Machine-learning estimates, not calculations

{"compound": "4H-SiC", "system": "Be on the C sublattice with the Fe interstitial as its nearest neighbour", "method": "ML-predicted HSE06", "remark": "shallow levels aren't counted", "CBM-referenced depth of ε(0/-1) [eV]": 1.25}
{"compound": "zinc-blende GaAs", "system": "O on As's site next to W on Ga's site", "method": "ML-predicted HSE06", "remark": "shallow levels aren't counted", "0/-1 level below the conduction band minimum [eV]": 0.05}
{"compound": "α-Al2O3", "system": "nearest-neighbor pair of substitutional yttrium on the aluminum sublattice and arsenic in place of one aluminum atom", "method": "estimated HSE06", "remark": "shallow levels aren't counted", "transition level below conduction band (0/-2) [eV]": 2.21}
{"compound": "hexagonal La2O3", "space_group": "P-3m1", "system": "Cu on La's site next to Sr on La's site", "method": "ML-estimated HSE06", "remark": "shallow levels aren't counted", "CBM-referenced depth of ε(-2/-3) [eV]": 3.27}